Compound & Symmetry & Theory & Elastic modulus (E) [GPa] \\
\hline
Rh$_4$Sr$_2$Co & R-3m, No. 166 & ML-DFT (PBEsol) & 94 \\